Machine-learning estimates, not calculations

| crystal | system | theory | migration barrier [eV] |
|---|---|---|---|
| monoclinic HfO2 | N_i migration, q = -3 | estimated DFT-r2SCAN | 2.28 |